Surrogate-model predictions

At the ML-DFT-r2SCAN level, vacancy-mediated P diffusion on the Ir sublattice in iridium shows a migration barrier of 1.79 eV. According to estimated DFT-HSE06, Sn at the Cd position complexed with Se at the Te position in cadmium(II) telluride has a binding energy (positive if they attract) (Se_Te(0) + Sn_Cd(+2) → Se_Te–Sn_Cd(+2)) of 0.05 eV. According to ML-estimated DFT-HSE06, a Cr interstitial complexed with a Cr interstitial in monoclinic hafnium(IV) oxide in P2<sub>1</sub>/c (remark: shallow levels aren't counted) has a transition level above valence band (+6/+4) of 1.64 eV. According to ML-estimated DFT-HSE06, a H interstitial complexed with Pd at the Si position in 4H-carborundum (remark: shallow levels aren't counted) has a transition level above valence band (0/-1) of 1.74 eV. According to ML-estimated DFT-HSE06, Sc at the Zr position complexed with P at the Zr position in monoclinic zirconium(IV) oxide (remark: shallow levels aren't counted) has a transition level below conduction band (+2/+1) of 4.93 eV. According to surrogate DFT-HSE06, Na at the Ga position complexed with B at the Ga position in beta-gallium sesquioxide has a binding energy (positive if they attract) (B_Ga(0) + Na_Ga(+1) → B_Ga–Na_Ga(+1)) of 1.07 eV. According to ML-DFT-HSE06, Si at the Y position complexed with Sc at the Y position in cubic yttrium sesquioxide has a binding energy (positive if they attract) (Sc_Y(-1) + Si_Y(-1) → Sc_Y–Si_Y(-2)) of 0.26 eV. At the ML-DFT-HSE06 level, F on N's site next to interstitial Fe in wurtzite GaN in P63mc (remark: shallow levels aren't counted) shows a transition level above valence band (+4/+3) of 0.05 eV. According to ML-DFT-HSE06, an O monovacancy complexed with Ge at the Zn position in zinc monoxide has a binding energy (positive if they attract) (Fermi level at the conduction band's bottom) of 0.21 eV. According to estimated DFT-r2SCAN, vacancy-mediated P diffusion on the Al sublattice in monoclinic aluminum(III) oxide in C2/m (θ-phase, charge state -1) has a migration barrier of 3.68 eV. At the surrogate DFT-HSE06 level, a substitutional Te atom complexed with a substitutional Cl atom in elemental silicon shows a binding energy (positive if they attract) (Cl_Si(+1) + Te_Si(+1) → Cl_Si–Te_Si(+2)) of 1.79 eV. According to estimated DFT-HSE06, Se at the Ge position complexed with Pd at the Ge position in zinc blende SiGe (an ordered alloy) has a binding energy (positive if they attract) (Fermi level at the valence band's top) of 0.2 eV. At the surrogate DFT-r2SCAN level, Sn hopping between interstitial positions in zinc telluride (charge state 0) shows a migration barrier of 0.79 eV. At the ML-predicted DFT-HSE06 level, Mn hopping between interstitial positions in gallium(III) antimonide (charge state +2) shows a migration barrier of 0.7 eV. At the ML-estimated DFT-HSE06 level, a Fe interstitial complexed with Ga at the Se position in zinc monoselenide (remark: shallow levels aren't counted) shows a transition level above valence band (+1/0) of 1.13 eV. At the surrogate DFT-HSE06 level, La on Ga's site next to O on P's site in zinc-blende GaP in F-43m shows a binding energy (positive if they attract) (La_Ga(0) + O_P(-1) → La_Ga–O_P(-1)) of 1.25 eV.